{"formula": "NiBe2S3", "sg": "Cc", "case": "interstitial Be, in the growth that favours it most", "xc": "ML-r2SCAN with HSE06 band edges", "remark": "further charges may be stable", "energy of defect formation with the Fermi level at the gap centre [eV]": 2.40}
{"formula": "Sr4PtSb2", "sg": "I-42d", "case": "Pt vacancy, in the growth that favours it most", "xc": "ML-r2SCAN with HSE06 band edges", "remark": "further charges may be stable", "energy of defect formation with the Fermi level at the gap centre [eV]": 0.16}
{"formula": "MgSnAs2", "sg": "I-42d", "case": "Li substitutional on Mg, in the growth that favours it most", "xc": "ML-r2SCAN+rVV10 with HSE06 band edges", "remark": "further charges may be stable", "energy of defect formation with the Fermi level at the gap centre [eV]": 0.64}
{"formula": "YCuTeS", "sg": "P2_1/c", "case": "Mg substitutional on Y, in the growth that favours it most", "xc": "ML-r2SCAN with HSE06 band edges", "remark": "further charges may be stable", "energy of defect formation with the Fermi level at the gap centre [eV]": 0.82}
{"formula": "Sc2Ti2O7", "sg": "C2/m", "case": "Rh substitutional on Ti", "xc": "an ML model of the study of a defect (r2SCAN, against HSE06's band edges)", "remark": "further charges may be stable", "mid-gap defect formation energy in the most favourable chemical-potential limit [eV]": 1.95}
{"formula": "ZnSiAs2", "sg": "I-42d", "case": "P substitutional on Si, in the growth that favours it most", "xc": "ML-r2SCAN with HSE06 band edges", "remark": "further charges may be stable", "energy of defect formation with the Fermi level at the gap centre [eV]": 1.14}
{"formula": "LiGeSe2", "sg": "P-1", "case": "As substitutional on Se, in the growth that favours it most", "xc": "ML-r2SCAN with HSE06 band edges", "remark": "further charges may be stable", "energy of defect formation with the Fermi level at the gap centre [eV]": 0.82}
{"formula": "RbSiTe2", "sg": "Fmm2", "case": "Si antisite on the Rb site, in the growth that favours it most", "xc": "ML-r2SCAN with HSE06 band edges", "remark": "further charges may be stable", "energy of defect formation with the Fermi level at the gap centre [eV]": 1.98}